Machine-learning estimates, not calculations

Q: What does surrogate r2SCAN+rVV10 give for Be(0001) on ZnO(10−10) (wurtzite structure) (remark: this method failed a lab check: a work of adhesion's change between two substrates)?
A: The work of separation W_sep is 1.75 J/m^2.

Task: estimate the surrogate r2SCAN+rVV10 result for P63/mmc Be(10-11) on Cmcm La3TaO7(110) (remark: this method failed a lab check: work of separation).
Answer: work of separation W_sep 1.76 J/m^2

Task: estimate the surrogate r2SCAN+rVV10 result for the Mg(0001) (P63/mmc)/W(111) (Pm-3n) interface.
Answer: work of separation W_sep 3.08 J/m^2

Task: estimate the surrogate r2SCAN+rVV10 result for I4/mcm CuAl2(211) on Fm-3m NiSi2(111).
Answer: work of separation W_sep 2.17 J/m^2

Q: What does surrogate r2SCAN+rVV10 give for the CuMnAs(001) (P4/nmm)/TmTl(111) (Pm-3m) interface?
A: The work of separation W_sep is 2.5 J/m^2.

Task: estimate the surrogate r2SCAN+rVV10 result for the Cu(111) (Fm-3m)/In(110) (I4/mmm) interface.
Answer: work of separation W_sep 2.01 J/m^2

Task: estimate the surrogate r2SCAN+rVV10 result for the RuTe2(110) (Pa-3)/PbSe(110) (Fm-3m) interface.
Answer: work of separation W_sep 0.79 J/m^2

Q: What does surrogate r2SCAN+rVV10 give for the Lu(10-11) (P63/mmc)/ZrO2(101) (P42/nmc) interface (remark: this method failed a lab check: work of separation)?
A: The work of separation W_sep is 2.45 J/m^2.